Formula; Symmetry; Case; Functional; Remark; Result
Ca3ScGa3Mo6S15; P1; (001)-oriented surface; ML-r2SCAN; -; surface energy 0.52 J/m2
Ca2TiNbN4; P2/m; (001) surface; ML-r2SCAN; -; work function 2.78 eV
CuAl (11-2) deposited on cadmium metaarsenate (10-10), lattice match 2; -; -; ML-r2SCAN+rVV10 with HSE06 band edges; this method failed a lab check; electron barrier 0.13 eV
ordered As2Se2.625S0.375; P-1; neutral v(As), under arsenic-rich conditions; ML-r2SCAN+rVV10; -; defect formation energy 1.25 eV
V3In3Mo3Se6S8; Pmm2; -; ML-r2SCAN+rVV10; -; bulk modulus 42.0 GPa
AgGaInH; Cc; (20-1) surface; ML-r2SCAN; -; surface energy 0.50 J/m2
strontium monogermanide on an InAlP2 (110) substrate; -; -; ML-r2SCAN; -; interface energy -0.20 J/m²
Ge3Se4; R-3m; (11-26) surface; an ML model of the study of adsorption in HSE06 (starting from r2SCAN's structures); -; adsorption energy of O by HSE06 1.20 eV
Ca2Ta3Al5; I4/mmm; -; ML-r2SCAN; -; predicted band gap 0.00 eV
Ti(SeO3)2; Pa-3; temperature: 300; ML-r2SCAN; -; mean lattice thermal conductivity with one isotope of each element at 300 K by the Boltzmann equation in r2SCAN 1.26 W/(m K)
monolayer WSSe (Se side down) on Os(0001); -; -; ML-r2SCAN+rVV10 with HSE06 band edges; this method failed a lab check; electron barrier 0.96 eV
Al19YO30; P1; -; ML-r2SCAN+U; -; hole mass 8.6 m_e